formula; space group; functional; E_coh [eV per atom]
Ba10Pd3PtO18 (barium palladium platinum oxide); P21; ML-r²SCAN; 4.95
CaIr2Al3; P6/mmm; ML-r²SCAN; 5.32
Li2PdBr6 (lithium palladium bromide); P-31m; ML-r²SCAN; 2.67
Tm-La-Ga compound Tm3LaGa; P63/mcm; ML-r²SCAN; 4.15
La9Ni5Ge8 (lanthanum nickel germanide); Immm; ML-r²SCAN; 4.91
HgGaTaCl6 (mercury gallium tantalum chloride); P-31c; ML-r²SCAN+rVV10; 3.49
AlMg12CuZn2; P4/mmm; ML-r²SCAN; 1.92
Ru-Pt-Rh-W compound RuPt5Rh49W23; Pmn21; ML-r²SCAN; 6.53
Ca-Au-Mg compound Ca6Au2Mg; Immm; ML-r²SCAN; 2.77
B3Pt4Au; P-6m2; ML-r²SCAN; 5.74
Fr6Rb9Ta5Te8S12; P-3m1; ML-r²SCAN+rVV10; 4.10
La2Rh4CuSb3 (lanthanum rhodium copper antimonide); P-4m2; ML-r²SCAN; 4.98
Bi4Ni9PSe14S; P4mm; ML-r²SCAN; 3.53
Zr4GaP (zirconium gallium phosphide); P4/nbm; ML-r²SCAN; 5.69
Ca-Pd compound Ca4Pd; Pbcm; ML-r²SCAN; 2.83
Y11ScO18 (yttrium scandium oxide); Cm; ML-r²SCAN+rVV10; 7.37
C8H12NaNi6F4; P-1; ML-r²SCAN+rVV10; 4.50
CoFe2S4 (cobalt iron sulfide); Imma; ML-r²SCAN; 4.20
Sn3Ge2 (tin germanide); C2; ML-r²SCAN; 3.44
CsNa2CrH6; Pnnm; ML-r²SCAN; 2.28
Sr-Mo-Pd-Cu compound SrMoPdCu; Amm2; ML-r²SCAN; 3.92
Ca3PbO (calcium lead oxide); Imma; ML-r²SCAN+rVV10; 4.29
Ag3Te2O4; C2/m; ML-r²SCAN+rVV10; 3.45
AlNb4SbAs2; P-6m2; ML-r²SCAN; 5.21